# Predictions of a model fitted to DFT (not calculations)

Crystal; Functional; Unrelaxed interfacial cleavage energy [J/m2]
1L ZrSe₂ supported on Zn (0001); ML-r2SCAN+rVV10; 0.56
1L GaS supported on ZrC (100); ML-r2SCAN+rVV10; 0.50
1L antimonene supported on Ni (111); ML-r2SCAN+rVV10; 1.63
1L InSe supported on Pb (111); ML-r2SCAN+rVV10; 0.35
monolayer GaTe on Mg(10-10); ML-r2SCAN+rVV10; 0.32
1L BiOI supported on Ag (100); ML-r2SCAN+rVV10; 0.50
1L SnSe supported on Pd (100); ML-r2SCAN+rVV10; 2.52
1L ZrS₃ supported on Cd (0001); ML-r2SCAN+rVV10; 0.46
1L SnO supported on CuZn (110); ML-r2SCAN+rVV10; 0.91
monolayer BiOBr on ZrSiTe; ML-r2SCAN+rVV10; 0.21
1L MoSe₂ supported on Tl (0001); ML-r2SCAN+rVV10; 0.48
1L ZrNCl supported on TiTe₂; ML-r2SCAN+rVV10; 0.22
1L SnSe supported on Ta (111); ML-r2SCAN+rVV10; 4.92
1L SnS₂ supported on Pt (110); ML-r2SCAN+rVV10; 2.15
1L GaSe supported on Nb₂CS₂; ML-r2SCAN+rVV10; 0.28
1L WSi₂N₄ supported on Rh (110); ML-r2SCAN+rVV10; 0.83
1L MoSi₂N₄ supported on TiSe₂; ML-r2SCAN+rVV10; 0.29
1L Sb₂Te₃ supported on Sn (101); ML-r2SCAN+rVV10; 0.44
1L ZrS₃ supported on Cu (111); ML-r2SCAN+rVV10; 1.50
1L PdS₂ supported on Sc (101̄0); ML-r2SCAN+rVV10; 7.15
1L BiOI supported on Cd (0001); ML-r2SCAN+rVV10; 0.34
1L arsenene supported on Mo (111); ML-r2SCAN+rVV10; 4.41
1L α-In₂Se₃ (octahedral In down) supported on Pd (110); ML-r2SCAN+rVV10; 1.82
1L Bi₂Te₃ supported on ZrSiS; ML-r2SCAN+rVV10; 0.31